# Machine-learning estimates for possibly hypothetical materials

C₄H₅MgN₃O₆ (P2₁/c, No. 14)
functional: ML-r2SCAN+rVV10
hole eff. mass: 9.0 m_e

I4/mmm TiIn₃(112)/R3̄m thallium bismuth sulfide (011̄2) interface
functional: ML-r2SCAN+rVV10 with HSE06 band edges
remark: this method failed a lab check
n-type Schottky barrier: -0.31 eV

amorphous Al27Ge15S58
functional: ML-r2SCAN+D3
remark: a learned potential made the glass
estimated bandgap without tail states: 2.45 eV

TlPbI3 (Cmcm), (011) surface, from the bulk band edges
functional: ML-r2SCAN+rVV10
valence band maximum below the vacuum level: 6.35 eV

V₂Ca₂O₇ (P1̄, No. 2), calcium vacancy migration, ion charge: 2, path: the easiest
functional: ML-r2SCAN on a learned potential's paths
Em: 1.31 eV

Li2PbSiS4 (I-42m)
functional: ML-r2SCAN+rVV10
directionally averaged lattice thermal conductivity κl at 300 K for a monoisotopic composition (Peierls–Boltzmann equation, r2SCAN): 1.07 W/m·K

Ba3IrO6 (C2/m)
functional: ML-r²SCAN
formation energy from the elements: -2.22 eV/atom

La8SiSb5 (I-4)
functional: ML-r2SCAN+rVV10
G: 29.1 GPa